## glassy Sb54Se27S19 (at.%)
ML-r²SCAN+rVV10 results
remark: a learned potential made the glass
energy of formation: -0.10 eV/atom